Estimated by a model fitted to DFT

3C-silicon carbide (No. 216), diffusion of C-site Co via C vacancies, q=+1 / surrogate r2SCAN / migration barrier 5.71 eV
baddeleyite-type hafnium oxide, defect pair of Fe at an interstitial site and C on the O site / surrogate HSE06 (remark: shallow levels aren't counted) / transition level ε(+4/+2) measured from the VBM 2.34 eV
monoclinic zirconia (No. 14), defect pair of Sr on the Zr site and Ba on the Zr site / ML-predicted HSE06 (remark: shallow levels aren't counted) / transition level ε(0/−2) measured from the VBM 1.59 eV
α-alumina, defect pair of Ca on the Al site and Be on the Al site / ML-HSE06 / binding energy for neutral defects (positive = bound) 1.14 eV
α-quartz SiO2 (P3221), Hf on Si's site next to Sc on Si's site / estimated HSE06 / binding energy for Hf_{Si}× + Sc_{Si}′ -> (Hf_{Si}-Sc_{Si})′ (positive = bound) -0.19 eV
germanium-I, defect pair of a substitutional Zn dopant and a substitutional Sn dopant / estimated HSE06 (remark: shallow levels aren't counted) / transition level ε(−1/−2) measured from the VBM 0.18 eV
zinc-blende gallium arsenide (No. 216), vanadium hopping between interstitial positions, q=+1 / estimated r2SCAN / migration barrier 0.95 eV
ceria (CeO2), defect pair of N on the O site and B on the Ce site / ML-HSE06 / binding energy for B_{Ce}′ + N_{O}••••• -> (B_{Ce}-N_{O})•••• (positive = bound) 3.27 eV